Rough figures, taken from calculations and perturbed at random.

Q: What is the approximate r²SCAN Gibbs energy of GB segregation for Ca-doped Ag at 400 K? A: about -0.55 eV.
Approximate HSE06 predicts the association energy (> 0 is attractive) for neutral defects for N on As's site next to O on As's site in zinc-blende GaAs (F-43m) to be 0.6 eV.
For a system consisting of Ge hopping between interstitial positions in zinc-blende BN (F-43m, charge state +2), the approximate HSE06 three-dimensional migration energy is 4.80 eV.
Checked the approximate r²SCAN migration barrier height along [0 1 0] for Br hopping between interstitial positions in ordered crystalline InGaZnO₄ (P2/m, charge state -1) (remark: r2SCAN's barrier changed by -0.40 eV from the smaller supercell to the larger, so it may not be converged in the cell's size; In r2SCAN another form that isn't compact lies up to 0.2 eV below the one that the barrier counts from) and got 1.31 eV.
Here the trap depth Ec − Et (-2/-4) for B on Si's site next to P on Si's site in Si2N2O (Cmc21) (remark: some electrons of B_Si–P_Si(-4) may be the host's own; B_Si–P_Si(-4) may not be converged; the host may rearrange around B_Si–P_Si(-4)) is given by approximate HSE06 as -0.05 eV.
The approximate r²SCAN data give the E_form(vacancy) for Ir-vacancy-assisted migration of Ir-site Pt in Ir as 1.5 eV.
Using approximate r2SCAN+rVV10 with HSE06 band edges, we find that the CBO (GeTe − LaAlO₃) for rhombohedral GeTe(11-20) on a rhombohedral LaAlO₃(11-20) substrate is about -0.54 eV.
Within approximate HSE06, the trap depth Ec − Et (+2/0) for an As–As defect pair (As_C–As_C) in diamond (C) (remark: As_C–As_C(0) has rearranged away from the named sites; the host may rearrange around As_C–As_C(0); As_C–As_C(0) may not be converged) comes to about 2.37 eV.
For a system consisting of a Σ9(221) grain boundary in Ir with Si in hole 1, the approximate r2SCAN (Ansatz, relaxing) per-defect segregation energy is -0.80 eV.
Next is YCuS₂(100) on a Li₃TaO₄(001) substrate, where approximate r2SCAN+rVV10 with HSE06 band edges puts the CBO (YCuS₂ − Li₃TaO₄) at about -0.22 eV.
Applied to a Zr–O defect pair (Zr_Hf–Oᵢ) in baddeleyite-type HfO₂, approximate PBE0 gives the trap level Et − Ev (+2/0) as about 1.44 eV.
Next is the 1L ZrS₂/W(111) interface (remark: the sheet didn't stay whole; this method failed a lab check: a barrier's change between two contacts, against spectra), where approximate r2SCAN+rVV10 with HSE06 band edges puts the barrier height ΦBn at about 0.9 eV.
The entry for a Sn–O defect pair (Sn_Si–Oᵢ) in quartz (SiO₂) (P3₂21) (remark: the host may rearrange around Sn_Si–O_i(-1)) records the approximate PBE0 association energy (> 0 is attractive) for (Sn_Si–Oᵢ)′ from Sn_Si× + Oᵢ′ as about 1.26 eV.
